A fitted model's guesses for materials that may not exist.

Within ML-r2SCAN+rVV10, CHBr3 [Pnma] is found to have an elastic constant (C44) of 6.8 GPa.
Within ML-DFT-r2SCAN, the palladium rhodium silicide Pd₃Rh₄Si₁₆ [I4/mmm, No. 139] is found to have a universal anisotropy index of 3.0.
Rb₂TbInSi₄O₁₂ [C2/c, No. 15] was studied in ML-DFT-r2SCAN, where its hole density of states mass equals 10.0 m_e.
Within ML-r2SCAN+rVV10, Zr₅Al₃C(101̄0) (P6₃/mcm) grown on Ta₂Si(101) (I4/mcm) is found to have a contact potential of 0.67 eV.
Within ML-DFT-r2SCAN, Na₃IO₅ [Cmcm, No. 63] is found to have a cohesive energy with spin-orbit coupling of 3.28 eV/atom.
Within ML-r2SCAN+rVV10, the hafnium vanadium fluoride HfVF₆ [P2₁/c, No. 14] is found to have an estimated least direct gap of 2.24 eV.
Within ML-DFT-r2SCAN, the lithium calcium vanadium oxide LiCaVO₄ [I4̄, No. 82] is found to have a distance to the next conduction band of its spin of 0.04 eV.
Within ML-DFT-r2SCAN, a (100) slab of garnet Li₃Lu₃Te₂O₁₂ (from the bulk band edges) is found to have an electron affinity of 2.43 eV.
Within ML-r2SCAN+SOC, CsPRu₂O₂F₁₀ [Pmn2₁, No. 31] is found to have a conduction spin splitting of 0.7 meV.
the barium praseodymium zinc oxide BaPr₂ZnO₅ [I4/mcm, No. 140] was studied in ML-DFT-r2SCAN, where its total infrared intensity equals 7240 km/mol.
the rubidium plutonium sulfide Rb₂PuS₃ [C2/m, No. 12] was studied in ML-r2SCAN+rVV10, where its distance to the next conduction band equals 0.05 eV.
Within ML-r2SCAN with HSE06 band edges, LuSi on BeTe(001) (remark: this method failed a lab check) is found to have a hole barrier of 0.96 eV.
Within ML-DFT-r2SCAN, Ca₂MgAu₃ intermetallic [P3̄m1, No. 164] is found to have a cohesive energy of 3.41 eV/atom.
CsYSiS₄ [P2₁2₁2₁, No. 19] was studied in ML-r2SCAN+rVV10 and r2SCAN, where its largest harvesting figure equals 0.00 GPa.
SnOSe [I4/m, No. 87] was studied in ML-r2SCAN+rVV10, where its density equals 5.53 g/cm³.
La₄CP [P2/m, No. 10] was studied in ML-r2SCAN+rVV10 (remark: probably metallic, and in good metals electrons carry most of the heat), where its minimum lattice thermal conductivity equals 0.345 W/(m K).
Within ML-DFT-r2SCAN, Cu2B2O3S [P3m1] is found to have a largest shear thickness coupling k2 of 1.3 %.
Within ML-r2SCAN+rVV10 with HSE06 band edges, Cs₂S(001) (Pnma)/Ba₂TiO₄(101̄) (P2₁/c) is found to have a conduction offset (film less substrate) of -0.52 eV.
Li₃Cd₃SiSb₅ [C2, No. 5] was studied in ML-DFT-r2SCAN, where its largest shear d equals 9.0 pC/N.
Within ML-DFT-r2SCAN, a (211) slab of ScO₃S₄ [Pm3̄n, No. 223] is found to have a tensile surface stress averaged over directions of 0.38 N/m.
Ca₃Nb₂Mo₃ intermetallic [Immm, No. 71] was studied in ML-DFT-r2SCAN, where its mean sound speed equals 2.67 km/s.
Li₂HfO₃(TeO₃) [P2₁/c, No. 14] (absolute temperature 300 K) was studied in ML-DFT-r2SCAN, where its frequency below which heat is carried (50%) equals 66.9 cm-1.
Within ML-r2SCAN with HSE06 band edges, O-site N in BiSbO₄ [C2/c, No. 15] (remark: further charges may be stable) is found to have a transition level below conduction band (0/-1) of 2.18 eV.
the junction between Ga₀.₅₆₂₅In₀.₄₃₇₅Sb and Ga₀.₀₆₂₅Al₀.₉₃₇₅Sb, (001) orientation, at the in-plane lattice constant of GaSb was studied in ML-HSE06+SOC, where its estimated second layer's gap equals 1.43 eV.
C₃₀H₂₄N₁₀O₂ [P1̄, No. 2] was studied in ML-DFT-r2SCAN, where its hole density of states mass equals 7.9 m_e.
the scandium titanium zinc carbide Sc₂Ti₄Zn₃C₃ [C2/c, No. 15] was studied in ML-DFT-r2SCAN, where its states at the Fermi level equals 0.515 per eV per atom.
Within ML-r2SCAN+rVV10, Rh(001) on Al-ended Ti3AlC2(0001) (312 MAX structure) is found to have a spacing of 1.78 Å.
Within ML-r2SCAN+rVV10 shifted to the HSE06 gap, the potassium silver chloride K₄AgCl₅ [I4, No. 79] is found to have a Abbe number of 48.1.
Y2CaRhPd2Sn3 [Pnma] was studied in ML-DFT-r2SCAN, where its reflectance (dip in reflectance) equals 41.8 %.
the potassium molybdenum sulfide K₂Mo₃S₁₃ [P31m, No. 157] was studied in ML-r2SCAN+rVV10, where its hole mass (in the ab plane) equals 6.4 m_e.
Within ML-DFT-r2SCAN, the niobium barium silicide Nb₂BaSi [P6₃/mmc, No. 194] is found to have an interband ε2 (2 eV) of 16.0.
Within ML-DFT-r2SCAN, La2Au4InBi3 [P-3m1] is found to have a states at the Fermi level of 0.322 per eV per atom.